Predictions of a model fitted to DFT for real and hypothetical materials (not simulated directly):

Compound, Functional, Remark, Mass density (ρ) [g/cc]
amorphous Si57Ge26Ca17 oxide, ML-r²SCAN+rVV10, a learned potential made the glass, 2.89
amorphous La72Mo16Au12, ML-r2SCAN meta-GGA, a learned potential made the glass, 7.37